Surrogate-model predictions

formula, theory, remark, work of separation [J/m²]
tetragonal MoO2(100) on top of tetragonal CuBSe2(110), ML-estimated r²SCAN+rVV10, this method failed a lab check: work of separation, 1.1